Surrogate-model predictions for materials that may not exist.

## Y(0001)/1L MoS2 junction
ML-r²SCAN+rVV10 results
unrelaxed work of separation: 2.11 J/m²

## Al(110)/1L ZrS3 junction
ML-r²SCAN+rVV10 results
unrelaxed work of separation: 1.38 J/m²

## monolayer SnS on Pd(100)
ML-r²SCAN+rVV10 results
unrelaxed work of separation: 2.48 J/m²

## TiC(100)/1L SnSe2 junction
ML-r²SCAN+rVV10 results
unrelaxed work of separation: 0.62 J/m²

## Al(110)/1L PdSe2 junction
ML-r²SCAN+rVV10 results
unrelaxed work of separation: 1.99 J/m²

## TiN(110)/1L ZrNCl junction
ML-r²SCAN+rVV10 results
unrelaxed work of separation: 1.18 J/m²

## Y(10-10)/1L SnS junction
ML-r²SCAN+rVV10 results
unrelaxed work of separation: 4.47 J/m²

## TiN(110)/1L ZrS3 junction
ML-r²SCAN+rVV10 results
unrelaxed work of separation: 2.94 J/m²